N2NdPaSe in I4mm, #107
functional: ML-r2SCAN shifted to the HSE06 gap
α at 589 nm (direct transitions only): 0.0 per μm

Li2CuCl4 in I-42m
functional: ML-r2SCAN+rVV10 shifted to the HSE06 gap
c-axis refractive index at 589 nm: 1.72

amorphous Se61Sc24La15 oxide
functional: ML-r2SCAN+rVV10
remark: a learned potential made the glass
average cation coordination number: 4.92

InSr5Zn2 in I4/mcm, #140
functional: ML-DFT (r2SCAN)
tensile modulus: 31.3 GPa

Cs2Hf2Li2S3Se3 in Cmcm, #63
functional: ML-r2SCAN+rVV10 shifted to the HSE06 gap
birefringence in the long-wavelength limit: 0.176

Hg14H28CoN2O16As4 in P-1
functional: ML-r2SCAN+rVV10 shifted to the HSE06 gap
Abbe number: 13.4

Sc5AgIn4 in P4/mmm
functional: ML-DFT (r2SCAN)
average imaginary part of the interband relative permittivity (800–2500 nm): 27.7

S2ScTl in R-3m, #166
functional: ML-hybrid DFT (HSE06)
optical polarizability: 15.3 Å³ per formula unit

AgC2K2LiO8 in R3m, #160
functional: ML-DFT (r2SCAN)
Poisson's ratio σ: 0.318

FeGaSbSc2 in C2/m, #12
functional: ML-r2SCAN+rVV10
average imaginary part of the interband relative permittivity (800–2500 nm): 28.1

Ba3HfO9Sc2 in R-3, #148
functional: ML-DFT (r2SCAN)
vibrational free energy F_vib at T = 1000 K: -297 meV atom⁻¹

Ag2InScSe4 in I-4
functional: ML-r2SCAN+rVV10 and r2SCAN
ν of the strongest IR band: 277 cm^-1

Pt4Si3SnSr2 in P-4m2, #115
functional: ML-DFT (r2SCAN)
D_calc: 10.0 g/cm3

Y8Mg2Zn in C2/m
functional: ML-DFT (r2SCAN)
remark: probably metallic, and in good metals electrons carry most of the heat
κL,min: 0.502 W/(m K)

Al6Cs2N2Te7 in C2/m, #12
functional: ML-r2SCAN+rVV10
Poisson's ratio σ: 0.264

AgGaO2 in P63/mmc
functional: ML-r2SCAN with spin–orbit coupling
electronic band gap at the r2SCAN+SOC level: 1.14 eV